Surrogate-model predictions

Crystal	Space group	Case	Functional	Remark	Result
wurtzite AlN	-	substitutional Li on the Al site and C at a site normally held by Al on neighbouring sites	ML-estimated HSE06	-	binding energy (positive if they attract) (C_Al(+1) + Li_Al(-1) → C_Al–Li_Al(0)) 1.44 eV
α-quartz SiO2	-	F at a site normally held by O next to one Lu atom in place of a host Si atom	ML-HSE06	-	energy lowering upon pairing, F_O(+1) + Lu_Si(-1) → F_O–Lu_Si(0) 2.69 eV
monoclinic ZrO2	-	Cd_Zr-La_Zr pair	estimated HSE06	shallow levels aren't counted	transition level above valence band (+2/+1) 0.17 eV
bulk 2H-MoS2	-	nearest-neighbor pair of W substituting for Mo and Re on the Mo site	estimated HSE06	-	binding energy of the complex formed via Re_Mo(+1) + W_Mo(0) → Re_Mo–W_Mo(+1) -0.19 eV
wurtzite GaN	-	Te on the N site next to a H atom at an interstitial site	ML-estimated HSE06	-	binding energy (attraction positive) for Te_N(+1) + H_i(-1) → Te_N–H_i(0) 1.02 eV
4H-SiC	-	complex of B substituting for C and a F interstitial	estimated HSE06	shallow levels aren't counted	depth of the +1/0 level below the CBM 2.27 eV
alpha-CaF2	-	Ga on Ca's site next to interstitial Ni	ML-estimated HSE06	-	stabilization energy of the pair in Ga_Ca(-1) + Ni_i(0) → Ga_Ca–Ni_i(-1) 1.11 eV
ZrSiO4	I41/amd	Ta on Si's site next to Y on Zr's site	ML-predicted HSE06	-	binding energy (positive if they attract) (Ta_Si(0) + Y_Zr(-1) → Ta_Si–Y_Zr(-1)) 0.23 eV
silicon	-	first-neighbour pair formed by Ag at a site normally held by Si and the Ni_i defect	ML-predicted HSE06	shallow levels aren't counted	+1/0 level relative to the VBM 0.2 eV
monoclinic HfO2	P21/c	Na_Hf-Li_i complex	ML-predicted HSE06	-	energy lowering upon pairing, Na_Hf(+1) + Li_i(+1) → Na_Hf–Li_i(+2) 0.11 eV
Ge	-	Sr_Ge with a neighbouring V_Ge in charge state -4, diamond-cubic	surrogate HSE06	-	migration enthalpy 2.14 eV
hexagonal La2O3	-	one Te atom in place of a host O atom and C occupying one La site on neighbouring sites	estimated HSE06	shallow levels aren't counted	transition level for -4/-5 relative to the VBM 4.51 eV
ZnO	P63mc	Ar migration by the interstitial mechanism, wurtzite, charge 0	ML-estimated r2SCAN	-	migration barrier 0.73 eV
θ-Al2O3	C2/m	Mg on Al's site next to interstitial Fe	ML-HSE06	-	complex binding energy for total charge 0 0.81 eV
rutile GeO2	-	Br on O's site next to F on O's site	surrogate HSE06	-	complex binding energy for total charge 0 0.08 eV
cubic InP	F-43m	Al_In-Zn_In complex	ML-estimated HSE06	-	binding energy (positive if they attract) (Al_In(0) + Zn_In(-1) → Al_In–Zn_In(-1)) -0.03 eV
SiGe	F-43m	La interstitial in the +1 charge state, ordered zinc-blende	estimated r2SCAN	-	activation energy for migration 1.6 eV
wurtzite BeO	-	Pd in interstitial configuration [+2]	ML-r2SCAN	-	energy barrier for diffusion (excluding formation) 1.27 eV
beta-Ga2O3	-	Ba on Ga's site next to Zn on Ga's site	ML-HSE06	-	binding energy of the complex formed via Ba_Ga(0) + Zn_Ga(-1) → Ba_Ga–Zn_Ga(-1) 0.43 eV
CdTe	F-43m	C on interstitial sites carrying total charge 0, zinc-blende	ML-estimated HSE06	-	long-range migration barrier 0.87 eV
rhombohedral lanthanum aluminate	-	migration of the vanadium interstitial, charge state +2	surrogate r2SCAN meta-GGA	-	migration barrier 2.12 eV
zinc-blende ZnTe	-	nearest-neighbour configuration of one Ge atom in place of a host Zn atom and an interstitial O atom	ML-HSE06	-	binding energy at E_F = mid-gap 0.27 eV
cubic diamond (C)	-	Mg occupying one C site immediately neighbouring interstitial N	estimated HSE06	-	stabilization energy of the pair in Mg_C(0) + N_i(+1) → Mg_C–N_i(+1) 4.59 eV
cubic BAs	F-43m	Ta_B-Ti_B pair	surrogate HSE06	-	neutral complex dissociation energy 0.37 eV
bixbyite In2O3	-	F_O-I_O pair	ML-HSE06	shallow levels aren't counted	(+4/+2) level measured from the valence band maximum 0.28 eV
CoSi2	-	Be substituting Co and migrating via a Co vacancy, fluorite-type	ML-estimated r2SCAN	-	migration barrier 2.62 eV
ZnS	F-43m	interstitial cobalt diffusion, zinc-blende, charge +3	surrogate r2SCAN	-	activation energy for migration 1.06 eV
HfZrO4	Pc	Al-on-Hf substitution adjacent to the B-on-Hf substitution, an ordered alloy	ML-estimated HSE06	-	binding energy (positive if they attract) (Al_Hf(0) + B_Hf(0) → Al_Hf–B_Hf(0)) 1.27 eV
tetragonal SrTiO3	-	Ta occupying one Sr site next to one Se atom in place of a host O atom	ML-predicted HSE06	shallow levels aren't counted	location of ε(+2/+1) above the valence band edge 2.99 eV
β-Si3N4	-	Hf on Si's site next to Lu on Si's site	ML-predicted HSE06	shallow levels aren't counted	transition level above valence band (-1/-2) 4.99 eV
zinc-blende GaAs	F-43m	Cl_As substitutional defect adjacent to O occupying one As site	surrogate HSE06	-	pair binding energy (Cl_As(0) + O_As(-1) → Cl_As–O_As(-1)) 0.67 eV
InGaZnO4	P2/m	nearest-neighbour configuration of the Na_Ga substitutional defect and one Ge atom in place of a host Ga atom, an ordered alloy	estimated HSE06	-	binding energy (positive if they attract) (Ge_Ga(+1) + Na_Ga(-1) → Ge_Ga–Na_Ga(0)) 0.58 eV